Calculated results with some random noise added

approximate hybrid DFT (HSE06) run on InGaZnO4 [P2/m], Al–Si defect pair (AlGa–SiGa), an ordered alloy finished: complex binding energy for neutral pair from neutral constituents (energy released on pairing) = -0.35 eV
approximate hybrid DFT (HSE06) run on monoclinic Ga2O3, Hf–Hf defect pair (HfGa–HfGa) finished: complex binding energy for Hf_Ga¹⁺ + Hf_Ga¹⁺ ⇌ (Hf_Ga–Hf_Ga)²⁺ (energy released on pairing) = -0.53 eV
approximate hybrid DFT (HSE06) run on cubic GaAs, In–Te defect pair (InGa–TeAs) finished: complex binding energy for In_Ga⁰ + Te_As¹⁺ ⇌ (In_Ga–Te_As)¹⁺ (energy released on pairing) = -0.41 eV
approximate hybrid DFT (HSE06) run on Si2N2O [Cmc21], F on O's site next to a vacancy of N (remark: F_O–v_N can rearrange into a lower defect; v_N can rearrange into a lower defect) finished: complex binding energy for F_O¹⁺ + V_N¹⁺ ⇌ (F_O–V_N)²⁺ (energy released on pairing) = -0.76 eV
approximate hybrid DFT (HSE06) run on zinc-blende AlAs, C–C defect pair (CAs–CAs) (remark: at or just beyond a band edge in HSE06) finished: charge-state transition level (1-/2-) under the CBM = 2.09 eV
approximate DFT (r2SCAN) run on zinc-blende BN [F-43m], V_N-mediated S_N diffusion, +2 charge state finished: energy barrier for three-dimensional migration = 7.5 eV
approximate hybrid DFT (HSE06) run on zinc-blende CdTe [F-43m], Cl_i diffusion, -1 charge state finished: energy barrier for three-dimensional migration = 0.19 eV
approximate DFT (r2SCAN) run on bulk 2H-WSe2 [P6_3/mmc], Ti_i diffusion, +1 charge state, unpaired electrons: 3 finished: (0 0 1) in-plane migration barrier = 0.3 eV
approximate DFT (r2SCAN) run on 3C-SiC [F-43m], Fe_i diffusion, +2 charge state (remark: At the highest saddle the closed shell isn't the lowest electronic state; If the spin changes on the way, to 4 unpaired electrons, the barrier in r2SCAN could be as low as 2.76 eV; If the spin changes on the way, to 4 unpaired electrons, the barrier in HSE06 could be as low as 2.55 eV; If the spin changes on the way, to 2 unpaired electrons, the barrier in r2SCAN in the smaller cell could be as low as 2.86 eV) finished: energy barrier for three-dimensional migration = 3.26 eV
approximate hybrid DFT (HSE06) run on molybdenite (MoS2) [P6_3/mmc], Nb–vacancy defect pair (NbMo–VS) finished: charge-state transition level (1-/2-) under the CBM = -0.19 eV
approximate hybrid DFT (HSE06) run on wurtzite GaN [P63mc], Li on Ga's site next to interstitial F (remark: Li_Ga–F_i(0) can rearrange into a lower defect; Li_Ga–F_i can rearrange into a lower defect) finished: acceptor ionization energy (0/1-) = 1.1 eV
approximate DFT (r2SCAN) run on tetragonal SrTiO3 [I4/mcm], S_i diffusion, +2 charge state finished: energy barrier for three-dimensional migration = 1.77 eV
approximate hybrid DFT (HSE06) run on zinc-blende InP [F-43m], Zn on In's site next to a vacancy of P finished: complex binding energy for Fermi energy at the valence band edge (energy released on pairing) = 0.59 eV
approximate hybrid DFT (HSE06) run on cubic Y2O3 [Ia-3], Ge incorporated on the Y sublattice (GeY) (remark: some electrons of Ge_Y(-2) may be the host's own; some electrons of Ge_Y(-3) may be the host's own) finished: charge-state transition level (2-/3-) referenced to the VBM = 5.21 eV
approximate DFT (r2SCAN) run on Si [Fd-3m], Al migration by the vacancy mechanism, diamond-cubic, on Si's site, paired with a vacancy of Si, charge -1 (remark: In r2SCAN, at the lowest form, the triplet lies only +0.06 eV from the closed shell before it relaxes, and it has a path only in the smaller cell) finished: energy barrier for three-dimensional migration = 1.53 eV
approximate DFT (r2SCAN) run on tetragonal SnO [P4/nmm], Fe_i diffusion, +1 charge state, unpaired electrons: 3 finished: (0 0 1) in-plane migration barrier = 0.24 eV
approximate hybrid DFT (HSE06) run on beta-Si3N4 [P63/m], C on N's site next to C on Si's site finished: complex binding energy for neutral pair from neutral constituents (energy released on pairing) = 1.03 eV
approximate hybrid DFT (HSE06) run on monoclinic HfO2, Mg–Cu defect pair (Mg_Hf–Cu_i) (remark: the host may rearrange around Mg_Hf(+2)) finished: complex binding energy for Fermi level at the host's own trapped hole's level (energy released on pairing) = -0.14 eV
approximate hybrid DFT (HSE06) run on ordered Hf0.5Zr0.5O2 [Pc], Si–Ta defect pair (SiHf–TaHf), an ordered alloy finished: complex binding energy for Si_Hf¹⁺ + Ta_Hf¹⁺ ⇌ (Si_Hf–Ta_Hf)²⁺ (energy released on pairing) = 0.13 eV
approximate DFT (r2SCAN) run on zinc-blende GaSb [F-43m], V_Ga-mediated Zn_Ga diffusion, -4 charge state (remark: The guest and the vacancy have formal charges of one sign, so they may repel, and be kept together only by the definition) finished: energy barrier for three-dimensional migration = 1.75 eV
approximate hybrid DFT (HSE06) run on alpha-Al2O3, Li incorporated on the Al sublattice (LiAl) (remark: the host may rearrange around Li_Al(+2); the host may rearrange around Li_Al(+1)) finished: charge-state transition level (2+/1+) referenced to the VBM = 0.94 eV
approximate hybrid DFT (HSE06) run on zinc-blende GaP [F-43m], N–vacancy defect pair (NP–VP) (remark: N_P–v_P can rearrange into a lower defect; v_P can rearrange into a lower defect) finished: complex binding energy for N_P⁰ + V_P³⁺ ⇌ (N_P–V_P)³⁺ (energy released on pairing) = -0.3 eV
approximate hybrid DFT (HSE06) run on α-quartz SiO2 [P3221], Zr on Si's site next to interstitial K (remark: the host may rearrange around Zr_Si–K_i(-1); Zr_Si–K_i(-1) may not be converged; the host may rearrange around K_i(-1)) finished: complex binding energy for Zr_Si⁰ + K_i¹⁻ ⇌ (Zr_Si–K_i)¹⁻ (energy released on pairing) = 0.16 eV
approximate hybrid DFT (HSE06) run on diamond-cubic Ge [Fd-3m], B–C defect pair (BGe–CGe) finished: complex binding energy for neutral pair from neutral constituents (energy released on pairing) = -0.41 eV